Surrogate-model predictions

β-Ga2O3 (space group C2/m), Ga at an O site paired with Y on the Ga site by estimated HSE06 => fixed-charge binding energy for Ga_O(+3) + Y_Ga(0) → Ga_O–Y_Ga(+3) 0.24 eV
α-Al2O3, one Ga atom in place of a host Al atom immediately neighbouring one N atom in place of a host O atom by surrogate HSE06 => binding energy of the complex formed via Ga_Al(-2) + N_O(-1) → Ga_Al–N_O(-3) -0.87 eV
C (carbon) (space group Fd$\bar{3}$m, No. 227), substitutional Be complexed with a vanadium interstitial defect by surrogate HSE06 => complex binding energy for (Be$_{\mathrm{C}}$-vanadium$_{\mathrm{i}}$) (q = 0) from Be$_{\mathrm{C}}$ (q = -1) + vanadium$_{\mathrm{i}}$ (q = +1) (energy cost of separating the pair) 4.81 eV
monoclinic HfO2, As on O's site next to W on Hf's site by ML-HSE06 => stabilization energy of the pair in As_O(-1) + W_Hf(+2) → As_O–W_Hf(+1) 1.77 eV
cubic In2O3, complex of a molybdenum atom occupying an indium site and antimony substituting for indium by ML-estimated HSE06 => binding energy of the neutral pair -0.39 eV
monoclinic ZrO₂, pair made of rhenium at the zirconium position and an interstitial vanadium atom by estimated HSE06 => binding energy Eb (energy released on pairing) for neutral pair from neutral constituents 0.98 eV
diamond cubic Si (space group Fd-3m), first-neighbour pair formed by the B-on-Si substitution and the Br-on-Si substitution by ML-estimated HSE06 => binding energy of the pair in charge state +1 0.97 eV
β-Si3N4, C_Si-Ca_Si pair by surrogate HSE06 => equilibrium binding energy at mid-gap 1.1 eV
wurtzite GaN, single Ge atom replacing Ga with the Ti-on-Ga substitution as its nearest neighbour by estimated HSE06 => complex binding energy for total charge +2 -0.44 eV
α-SnO (space group P4/nmm), Si in place of one Sn atom paired with a N interstitial by ML-HSE06 => binding energy (positive if they attract) (Fermi level at mid-gap) 0.78 eV
rutile TiO2, complex of a Lu_Ti substitution and a Si_Ti substitution by surrogate HSE06 => binding energy (positive if they attract) (Fermi level at mid-gap) 0.1 eV
HfZrO4 (space group Pc), Hf on O's site next to La on Zr's site, an ordered alloy by surrogate HSE06 => binding energy when E_F lies at the host's own trapped hole's level 0.95 eV